ML estimates (not calculations):

a-N0.91B0.09; ML-DFT-r2SCAN (remark: a learned potential made the glass); formation energy: -0.53 eV/atom
a-Al0.62Si0.3Y0.08O1.65; ML-DFT-HSE06 (remark: a learned potential made the glass); predicted gap with tail states: 5.53 eV
As3 P1 Zn2 Zr2 in C2, No. 5, interstitial phosphorus; ML-r2SCAN with HSE06 band edges (remark: further charges may be stable); transition level above valence band (0/-1): 0.61 eV
NaBi3S5 in C2/m; ML-DFT-HSE06; predicted band gap: 1.63 eV
Ag3 N6 S7 Ta1 in Cm, No. 8; ML-r2SCAN and r2SCAN+rVV10; electronic permittivity: 5.27
scandium in copper at 650 K; ML-DFT-r2SCAN; free energy of segregation to grain boundaries: -0.81 eV
C4 Ge3 Ta3 Ti5 W2 in R3m, No. 160; ML-DFT-r2SCAN; formation energy: -0.67 eV per atom
As4 Cd1 Sn2 Zn1 in I-4, No. 82, zinc-site rhodium, in the growth that favours it most; ML-r2SCAN+rVV10 with HSE06 band edges (remark: further charges may be stable); formation energy with Fermi level in mid gap: 1.82 eV